Please note that all values here are machine-learned estimates of the indicated method's results, not actual calculations or measurements. Some random noise has been added.

Applied to a single B atom replacing Ga as a nearest neighbour of Sb at a site normally held by As in In0.5Ga0.5As, with In and Ga in alternate (001) planes (the real alloy is mostly random), ML-estimated HSE06 gives the binding energy (neutral pair relative to its separate neutral parts, positive if bound) as 0.7 eV.
The short answer is that the ML-estimated HSE06 binding energy for a complex of interstitial Al and substitutional Cd on the Ce site at nearest-neighbour separation in CeO2 (Fm-3m) (remark: all defects neutral) is about 4.0 eV.
Applied to the nearest-neighbour configuration of Re at a site normally held by B and the O interstitial in BN (F-43m), ML-estimated HSE06 gives the binding energy (separated minus paired, all defects neutral) as 1.38 eV.
Property: binding energy (neutral pair relative to its separate neutral parts, positive if bound); system: a pair of adjacent defects in SnO (P4/nmm) comprising a single C atom replacing O and an interstitial Cu atom; ML-estimated HSE06 value: about 1.38 eV.
The ML-estimated HSE06 pair binding energy (neutral charge states, negative if unbound) for an extra F atom between lattice sites and an interstitial Sc atom side by side in BN (P63/mmc) is about 5.1 eV.
The binding energy (cost of moving the two defects far apart, all species neutral) that ML-estimated HSE06 assigns to the first-neighbour pair formed by a single Sc atom replacing Si and the Zn_i defect in 3C-SiC is 2.6 eV.
For the binding energy (neutral pair relative to its separate neutral parts, positive if bound) of a single Sc atom replacing Y with the Fe-on-Y substitution as its nearest neighbour in Y2O3, ML-estimated HSE06 yields 0.63 eV.
Based on ML-estimated HSE06, the binding energy for a complex of the Si-on-Sc substitution and the Sb-on-Sc substitution at nearest-neighbour separation in bixbyite Sc2O3 (remark: all defects neutral) is estimated at about 1.2 eV.
Question: For a single N interstitial adjacent to P occupying one Ca site in fluorite CaF2, what is the neutral-pair binding energy (positive when the pair is more stable than its separate neutral parts) in ML-estimated HSE06? Answer: 5.4 eV.
The short answer is that the ML-estimated HSE06 neutral complex binding energy for a defect pair in MoS2 (P63/mmc) with Se at a site normally held by S next to interstitial Nb is about 0.5 eV.
The entry for the Ta_Ga substitutional defect and a single Te atom replacing As in adjacent positions in the GaAs (F-43m) lattice (remark: all defects neutral) records the ML-estimated HSE06 pair binding energy as 0.31 eV.
The table lists the ML-estimated HSE06 complex binding energy (sum of the two neutral formation energies minus that of the neutral pair) for a defect pair in anatase TiO2 with a vacancy on the O sublattice next to an interstitial Cu atom as 0.7 eV.
The short answer is that the ML-estimated HSE06 binding energy (separated minus paired, all defects neutral) for a pair of adjacent defects in zinc-blende CdTe comprising substitutional S on the Te site and Pd at an interstitial site is 0.40 eV.
The ML-estimated HSE06 prediction for the binding energy (drop in energy from two distant neutral defects to one neutral pair) of a defect pair in wurtzite BeO with an interstitial Na atom next to the Co-on-Be substitution is 2.32 eV.
Our ML-estimated HSE06 estimate of the binding energy (neutral pair relative to its separate neutral parts, positive if bound) for one H atom in place of a host O atom immediately neighbouring Zn at a site normally held by Ti in TiO2 (P42/mnm) is about 1.61 eV.
For one Ru atom in an interstitial position captured by a vacant N site in wurtzite AlN, we find the ML-estimated HSE06 neutral binding energy (referenced to the two isolated neutral defects, positive if pairing is favoured) to be 4.4 eV.
The table lists the ML-estimated HSE06 binding energy for an extra Na atom on the monolayer next to an adsorbed Zr atom in monolayer WSe2 (remark: all defects neutral) as about 2.3 eV.
In the case of the Mn_i defect paired with substitutional Ag on the In site at nearest-neighbour distance in In2O3 (Ia-3), the neutral binding energy (referenced to the two isolated neutral defects, positive if pairing is favoured) from ML-estimated HSE06 is 3.7 eV.
